Machine-learning estimates, not calculations

Within estimated r2SCAN+rVV10, a film of rhombohedral MoB2(10-14) on α-Ti3SiC2(0001) is found to have a work of separation of 4.81 J m-2.